Machine-learning estimates for possibly hypothetical materials (not calculations)

* La3S4 (C2/m): ML-r²SCAN mean phonon frequency 163 cm-1
* Li6MoN4 (P42/nmc): ML-r²SCAN strongest infrared line 686 cm-1